Estimates only: a machine-learned model predicted what each named method would give, and no value below is a calculation or measurement. Some random noise has been added.

Estimated defect-pair binding energy (all species neutral, positive for attraction) for a single Ni interstitial and Cu at a site normally held by Ge side by side in Ge (Fd-3m) (surrogate HSE06): about 1.14 eV.
For the defect in germanium made by adding the H interstitial to a vacancy decorated with one Be on adjacent substitutional sites, surrogate HSE06 gives the interstitial trapping energy (energy before capture minus energy after, neutral charge states throughout) as 2.4 eV.
For the nearest-neighbour pair of the Cr interstitial and a single Al interstitial in Ge (Fd-3m) (remark: all defects neutral), the defect-defect binding energy expected from surrogate HSE06 is 1.3 eV.
At the surrogate HSE06 level, the binding energy (neutral pair relative to its separate neutral parts, positive if bound) for Ru on the Ge sublattice paired with one Ta atom in an interstitial position at nearest-neighbour distance in SiGe, ordered as zinc blende (the real alloy is random) is about 1.86 eV.
The total binding energy (energy released on assembling the neutral cluster from isolated neutral defects) for a vacant site bordered by two Te in substitutional positions in Ge (Fd-3m), according to surrogate HSE06, is 5.14 eV.
The surrogate HSE06 value of the interstitial trapping energy (energy before capture minus energy after, neutral charge states throughout) for Ge (Fd-3m) containing an extra Hf atom between lattice sites attached to a vacant site bordered by four Zn in substitutional positions is 2.36 eV.
With the surrogate HSE06 functional, the neutral-pair binding energy for the nearest-neighbour pair of the Zr interstitial and the S_Ge substitutional defect in Ge (Fd-3m) works out to 2.2 eV.
The surrogate HSE06 functional places the trap binding energy (last interstitial only, all species neutral, positive if trapped) for an interstitial Al atom held at a cluster of one As substituted next to a vacancy in germanium at about 5.19 eV.
Entry for P occupying one Ge site and the Cl interstitial on neighbouring sites in germanium (remark: all defects neutral): surrogate HSE06 binding energy = 0.6 eV.
For the complex binding energy (sum of the two neutral formation energies minus that of the neutral pair) of interstitial Ag with an interstitial Hf atom as its nearest neighbour in SiGe, ordered as zinc blende (the real alloy is random), surrogate HSE06 yields 0.9 eV.
For the neutral-state binding energy of one Na atom in an interstitial position in the first coordination shell of S at an interstitial site in SiGe, surrogate HSE06 yields about 1.06 eV.
The surrogate HSE06 number for the interstitial detachment energy (cost of moving the added interstitial far from the cluster, all species neutral) of germanium containing interstitial Li attached to a single Se4V defect is 1.46 eV.
Going by surrogate HSE06, the pair binding strength (energy by which the neutral pair lies below its separate neutral constituents) for SiGe (F-43m) with the Sb_Ge substitutional defect sitting right next to interstitial Cu should be about 0.1 eV.
Evaluating the pairing energy (isolated neutral defects minus neutral pair, positive if bound) for Si containing the Ta interstitial and an interstitial N atom as nearest neighbours with surrogate HSE06 gives about 2.2 eV.
For reference, the surrogate HSE06 pair dissociation energy (energy needed to split the neutral pair into isolated neutral defects) for one vanadium atom in an interstitial position next to the Ta-on-Ge substitution in SiGe, ordered as zinc blende (the real alloy is random) is 1.5 eV.
If surrogate HSE06 is used for interstitial Hf with one Ba atom in place of a host Si atom as its nearest neighbour in Si, the resulting binding energy (cost of moving the two defects far apart, all species neutral) is 2.7 eV.
The value we adopt for the surrogate HSE06 defect binding energy (pair and separate parts all uncharged, positive means bound) of Ta occupying one Ge site and an extra Ti atom between lattice sites side by side in germanium is 1.3 eV.
